Rough figures, taken from calculations and perturbed at random.

If you need the ideal work of separation for a W(110) [Im-3m]/GdAlO3(100) [Pnma] stack (remark: this method failed a lab check: work of separation), approximate r2SCAN+rVV10 gives 2.18 J m-2.
The approximate HSE06 number for the binding energy (> 0 is attractive) for neutral pair from neutral constituents of carbon incorporated on the arsenic sublattice next to carbon incorporated on the arsenic sublattice in cubic GaAs is about 0.3 eV.
Entry for interstitial H at the Al0.5Ga0.5As/GaAs(001) interface (1.56 × 10¹⁴ atoms per square centimeter): approximate r2SCAN partition energy in Al0.5Ga0.5As relative to GaAs = about -0.09 eV.
Using approximate PBE0, we find that the binding energy (> 0 is attractive) for (La_Hf-Sr_Hf)^0 from La_Hf^0 + Sr_Hf^0 for lanthanum incorporated on the hafnium sublattice next to strontium incorporated on the hafnium sublattice in HfO2 (Pca21) (remark: the host may rearrange around La_Hf–Sr_Hf(0)) is about 0.25 eV.
The approximate PBE0 functional places the (+6/+4) defect level above the top of the valence band for sulfur incorporated on the oxygen sublattice next to tungsten incorporated on the hafnium sublattice in monoclinic HfO2 (remark: S_O–W_Hf(+6) may not be converged; the host may rearrange around S_O–W_Hf(+6); a level of S_O–W_Hf may be missing) at 1.50 eV.
